Machine-learning estimates, not calculations

{"compound": "TiO2", "space_group": "I41/amd", "system": "Cl migration by the interstitial mechanism, anatase, charge +3", "method": "estimated HSE", "migration barrier [eV]": 1.49}
{"compound": "4H-silicon carbide", "system": "vacancy-assisted diffusion of substitutional N on C sites, net charge 0", "method": "ML-r²SCAN", "migration barrier [eV]": 4.05}
{"compound": "monoclinic gallium oxide", "system": "(Sr(Ga) + Na(Ga)) complex", "method": "ML-predicted HSE", "binding energy E_b (Fermi energy at mid-gap, positive means attraction) [eV]": -0.62}
{"compound": "α-quartz germanium dioxide", "system": "(C(i) + C(O)) complex", "method": "ML-estimated HSE", "binding energy E_b ((C(O)-C(i))[-1] formed from C(O)[-1] + C(i)[0], positive means attraction) [eV]": 3.07}
{"compound": "HfO2", "space_group": "Pca21", "system": "Ag on Hf's site next to Mg on Hf's site", "method": "estimated HSE", "binding energy E_b (neutral defects, positive means attraction) [eV]": 1.26}
{"compound": "monoclinic zirconia", "space_group": "#14", "system": "(W(Zr) + Cl(O)) complex", "method": "ML-predicted HSE", "remark": "shallow levels aren't counted", "charge-state transition level (+5/+3) referenced to the VBM [eV]": 0.19}
{"compound": "α-quartz SiO2", "space_group": "P3221", "system": "As on Si's site next to Sc on Si's site", "method": "ML-predicted HSE", "binding energy E_b (Fermi energy at the valence band edge, positive means attraction) [eV]": 0.28}
{"compound": "diamond-cubic silicon", "system": "diffusion of interstitial Mg, net charge 0", "method": "estimated r²SCAN", "migration barrier [eV]": 1.33}